Properties predicted by machine learning for materials that may not exist (not first-principles results).

At the ML-DFT-r2SCAN level, BaCaMgGa (F-43m) shows an optical reflectivity R at 650 nm of 60 %.

At the ML-r2SCAN+rVV10 level, a neutral v_In center in In5Te3As10Se2 (C2/m) shows a ΔM_tot per vacancy of 0.00 μB.

At the ML-r2SCAN+SOC level, RbBaAlF6 (Immm) shows a valence-band spin splitting of 0.0 meV.

According to ML-DFT-r2SCAN, LiNbO3 (P-1) has a binding energy of the hole polaron of 411 meV.